Machine-learning estimates, not calculations

ML-estimated r2SCAN+rVV10 run on rhombohedral ZnTiO3(0001)/trigonal SrGeTeO6(0001) finished: ideal work of separation = 1.26 J m⁻²
ML-estimated r2SCAN+rVV10 run on P63/mmc Ti3AlC2(0001) on I-42d CuInS2(101) (remark: this method failed a lab check: work of separation) finished: ideal work of separation = 3.56 J m⁻²
ML-estimated r2SCAN+rVV10 run on I4/m Ti5Te4(110) on P4/mmm CoPt(001) finished: ideal work of separation = 2.37 J m⁻²
ML-estimated r2SCAN+rVV10 run on Cmcm ZrSi2(010) on P21/m NbSe3(001) finished: ideal work of separation = 2.05 J m⁻²
ML-estimated r2SCAN+rVV10 run on hexagonal Pm(0001)/cubic ScB12(100) finished: ideal work of separation = 3.51 J m⁻²
ML-estimated r2SCAN+rVV10 run on I-42d CuAlTe2(110) on P4mm BaTiO3(210) finished: ideal work of separation = 1.14 J m⁻²
ML-estimated r2SCAN+rVV10 run on tetragonal BaMoO4(001)/cubic LiBr(100) finished: ideal work of separation = 0.65 J m⁻²
ML-estimated r2SCAN+rVV10 run on cubic Mo3Si(111)/hexagonal Pt2Si3(0001) finished: ideal work of separation = 4.29 J m⁻²
ML-estimated r2SCAN+rVV10 run on P3121 IrGe4(0001) on Fm-3m Au(100) finished: ideal work of separation = 2.27 J m⁻²
ML-estimated r2SCAN+rVV10 run on cubic SrHg(100)/rutile-type RuO2(110) finished: ideal work of separation = 3.15 J m⁻²
ML-estimated r2SCAN+rVV10 run on orthorhombic SrSn(001)/inverse perovskite Ti3AlN(110) finished: ideal work of separation = 1.91 J m⁻²
ML-estimated r2SCAN+rVV10 run on orthorhombic YGe(001)/tetragonal Hf2Ge(101) finished: ideal work of separation = 2.3 J m⁻²